Estimated by a model fitted to DFT

CaTi2O4(001) [Cmcm]/Cu2ZnSiS4(110) [Pmn21] junction; ML-predicted r2SCAN+rVV10 (remark: this method failed a lab check: work of separation); work of separation 0.98 J/m²
FeCo(110) [Pm-3m]/YP(100) [Fm-3m] junction; ML-predicted r2SCAN+rVV10; work of separation 2.35 J/m²
NiSi(001) [Pnma]/Ta2Se(001) [P4/nmm] junction; ML-predicted r2SCAN+rVV10; work of separation 0.92 J/m²
RuSi(110) [P213]/BaTiO3(11-20) [R3m] junction; ML-predicted r2SCAN+rVV10; work of separation 1.35 J/m²
Nb3Pt(111) [Pm-3n]/CaO2H2(0001) [P-3m1] junction; ML-predicted r2SCAN+rVV10 (remark: this method failed a lab check: work of separation); work of separation 1.22 J/m²
DyH2(110) [Fm-3m]/Nb3Te4(10-10) [P63/m] junction; ML-predicted r2SCAN+rVV10; work of separation 1.54 J/m²
ZnO(10-10) [P63mc]/AlN(0001)B [P63mc] junction; ML-predicted r2SCAN+rVV10; work of separation 3.27 J/m²
Co2Al9(101) [P21/c]/B6As(01-12) [R-3m] junction; ML-predicted r2SCAN+rVV10 (remark: this method failed a lab check: work of separation); work of separation 2.64 J/m²
ZnAl2Te4(100) [I-4]/AuBr(001) [P42/ncm] junction; ML-predicted r2SCAN+rVV10; work of separation 0.21 J/m²
Pd(111) [Fm-3m]/Ti3AlC(100) [Pm-3m] junction; ML-predicted r2SCAN+rVV10; work of separation 4.66 J/m²
PdCu3(100) [Pm-3m]/Cu2CdGeSe4(001) [I-42m] junction; ML-predicted r2SCAN+rVV10 (remark: this method failed a lab check: work of separation); work of separation 1.67 J/m²
CaZnF4(001) [I41/a]/La3TaO7(100) [Cmcm] junction; ML-predicted r2SCAN+rVV10; work of separation 0.58 J/m²
LaAlO3(11-20) [R-3c]/Zn2V2O7(021) [C2/m] junction; ML-predicted r2SCAN+rVV10; work of separation 1.5 J/m²
Fe2B(001) [I4/mcm]/MoP(10-10) [P-6m2] junction; ML-predicted r2SCAN+rVV10; work of separation 4.82 J/m²
WP2(111) [Cmc21]/TiSi2(021) [Cmcm] junction; ML-predicted r2SCAN+rVV10; work of separation 2.46 J/m²
Rh(110) [Fm-3m]/ZnSe(111)B [F-43m] junction; ML-predicted r2SCAN+rVV10 (remark: this method failed a lab check: work of separation); work of separation 2.01 J/m²
CuAl2(110) [I4/mcm]/Y5Ge3(0001) [P63/mcm] junction; ML-predicted r2SCAN+rVV10; work of separation 2.81 J/m²
LiPd(10-10) [P-6m2]/Pt2Si(101) [I4/mmm] junction; ML-predicted r2SCAN+rVV10; work of separation 2.85 J/m²
La2Hf2O7(110) [Fd-3m]/InGaSb2(100) [P-4m2] [zincblende (110)] junction; ML-predicted r2SCAN+rVV10; work of separation 0.54 J/m²
BeSiN2(010) [Pna21]/TiO2(110) [P42/mnm] junction; ML-predicted r2SCAN+rVV10; work of separation 1.08 J/m²
Fm-3m SrF2(111) on Pbam Pb3O4(110); ML-predicted r2SCAN+rVV10; work of separation 0.29 J/m²
Pmmn Cu3Al(100) on Fm-3m YB12(111); ML-predicted r2SCAN+rVV10; work of separation 4.22 J/m²
I4/mcm Mo5Si3(101) on Pnnm FeP2(010); ML-predicted r2SCAN+rVV10 (remark: this method failed a lab check: work of separation); work of separation 3.6 J/m²
NbP(001) [I41md]/SrMg2Bi2(10-11) [P-3m1] junction; ML-predicted r2SCAN+rVV10 (remark: this method failed a lab check: work of separation); work of separation 1.86 J/m²
P63/mmc Cd(10-10) on P-3m1 Ba3MgNb2O9(10-12); ML-predicted r2SCAN+rVV10 (remark: this method failed a lab check: work of separation); work of separation 0.78 J/m²
V3Sn(110) [Pm-3n]/ZrIr3(111) [Pm-3m] junction; ML-predicted r2SCAN+rVV10; work of separation 5.34 J/m²
TbAs(100) [Fm-3m]/MoB2(10-11) [R-3m] junction; ML-predicted r2SCAN+rVV10; work of separation 2.38 J/m²
ScAlO3(001) [Pnma]/Cu2GeS3(010) [Cc] junction; ML-predicted r2SCAN+rVV10; work of separation 1.39 J/m²
Hf5Si3(0001) [P63/mcm]/AgScSe2(0001) [P-3m1] junction; ML-predicted r2SCAN+rVV10 (remark: this method failed a lab check: work of separation); work of separation 2.6 J/m²
YAg(110) [Pm-3m]/RbTbSe2(0001) [R-3m] junction; ML-predicted r2SCAN+rVV10 (remark: this method failed a lab check: work of separation); work of separation 0.35 J/m²
Immm Rb2PtS2(011) on I41/amd ThSiO4(100); ML-predicted r2SCAN+rVV10; work of separation 0.95 J/m²
Au(100) [Fm-3m]/AuI(001) [P42/ncm] junction; ML-predicted r2SCAN+rVV10 (remark: this method failed a lab check: work of separation); work of separation 0.46 J/m²